Formula  Symmetry  Case  Theory  Result
CaScNpO6  P-31c  (10-12)-oriented surface  ML-r²SCAN  adsorption energy of CO calculated with the r²SCAN functional -0.51 eV
BaCu9Al4  I4/mcm  (001) surface  ML-r²SCAN  E_ads(S) from r2SCAN -2.57 eV
Ti2GeC  P6_3/mmc  (10-10)-oriented surface  ML-r²SCAN  E_ads(F) from r2SCAN -1.64 eV
Ba2ZnUO6  Fm-3m  (110) surface  an ML model of the study of adsorption in HSE06 (starting from r2SCAN's structures)  Ead of H using HSE06 -0.80 eV
MgIr4  R-3m  (10-11)-oriented surface  an ML model of the study of adsorption in HSE06 (starting from r2SCAN's structures)  Ead of O using HSE06 -0.03 eV
SrLaY5Si3B2  Cm  (001)-oriented surface  ML-r²SCAN  adsorption energy of OOH calculated with the r²SCAN functional 1.30 eV
BeZn3S4  P-43m  (210)-oriented surface  ML-r²SCAN  E_ads(H) from r2SCAN 1.27 eV
MoZr3N  Pmn2_1  (010)-oriented surface  ML-RPBE  NH adsorption energy using the revised PBE functional of Hammer, Hansen and Nørskov -1.50 eV
Ta5Sn4  I4/m  (110)-oriented surface  ML-RPBE  Ead of H using RPBE -0.27 eV
Li5Nb7S14  C2/c  (130)-oriented surface  an ML model of the study of adsorption in HSE06+D4 (starting from r2SCAN's structures)  HSE06+D4 adsorption energy of hydrogen -0.66 eV
K3Au2In5  Ibam  (011)-oriented surface  ML-RPBE  Ead of O using RPBE 0.02 eV
Y2ScRh4Al  P4/nmm  (001)-oriented surface  an ML model of the study of adsorption in HSE06+D4 (starting from r2SCAN's structures)  HSE06+D4 adsorption energy of hydrogen -0.82 eV